Machine-learning estimates (not simulated directly)

With ML-r²SCAN, we obtain for Ca4Nb2O9 (R3) (for T = 300 K) a κL (isotopically pure) of 4 W/mK.

Calculations on LaY2Ni (Pnma) with ML-r²SCAN yield a compression modulus of 45 GPa.

Calculations on Ir(111) on top of Sc2Si2O7(111) (thortveitite structure) with ML-r2SCAN+rVV10 with HSE06 band edges yield an n-type SBH of 2.7 eV.

Calculations on calcium orthogermanate (Cmce) (temperature: 300) with ML-r²SCAN yield an average LTC at room temperature excluding isotope scattering, from r2SCAN Boltzmann transport calculations of 8 W/mK.

With ML-r2SCAN with HSE06 band edges, we obtain for an Al_{Zn} center in Zn2WO4 (C2/c) (remark: further charges may be stable) a (−1/0) defect level above the top of the valence band of 1.5 eV.

Calculations on AgScTe2 (R-3m) with ML-HSE06 with spin-orbit coupling yield an estimated bandgap of 0.7 eV.

With ML-r2SCAN+rVV10 with HSE06 band edges, we obtain for Te on S's site in GaS (P63/mmc) (in the growth that favours it most) (remark: further charges may be stable) a defect formation energy E^f for a mid-gap Fermi level of 0.2 eV.

Calculations on MgSi on amorphous HfSiO4 with ML-r²SCAN (remark: a learned potential made the glass; this method failed a lab check) yield a WF_eff of 3.7 eV.